ML-r2SCAN+rVV10 predicts that non-crystalline S-Ge-As (21 at.% Ge and 19 at.% As, balance S) (remark: a learned potential made the glass) has an elastic modulus (E) of 16 GPa.
ML-r2SCAN+rVV10 predicts that amorphous Nb88S12 oxide (remark: a learned potential made the glass) has an elastic modulus (E) of 60 GPa.
ML-r2SCAN+rVV10 gives non-crystalline Si$_{22}$Al$_{11.6}$Ca$_5$O$_{50.9}$N$_{10.4}$ (remark: a learned potential made the glass) an elastic modulus (E) of 104 GPa.
ML-r2SCAN+rVV10 gives amorphous Sc54Hf46 oxynitride with 50% N (remark: a learned potential made the glass) an elastic modulus (E) of 154 GPa.